These calculated values have been blurred a little, so none is exact

Task: estimate the approximate r²SCAN result for interstitial Cu (Cu_i) diffusion in bulk 2H-Se2W (charge state +1).
Answer: migration energy in the (0 0 1) plane 0.14 eV